Predictions of a model fitted to DFT for possibly hypothetical materials (not calculations):

Compound & Symmetry & Method & Static dielectric constant \\
\hline
ZnSi$_2$O$_5$ & P2$_1$/c & ML-r2SCAN meta-GGA & 5.5 \\
MnGa2Se4 & I-42m & ML-r2SCAN and PBEsol+U & 10 \\
ErSeI & Pmmn & ML-r2SCAN and r2SCAN+rVV10 & 10 \\
SiGeSb$_4$Te$_2$Se$_4$ & P2/c & ML-r2SCAN and r2SCAN+rVV10 & 46 \\
MgCaCoF6 & P-31c & ML-r2SCAN+U and HSE06 & 6.1 \\
Na$_2$Te$_2$ & P$\bar{6}$2m & ML-r2SCAN and r2SCAN+rVV10 & 10 \\
GeHPO4 & R-3 & ML-r2SCAN and HSE06 & 5.7 \\
Sr$_8$Mg$_5$S$_{13}$ & Pnma & ML-r2SCAN meta-GGA & 11 \\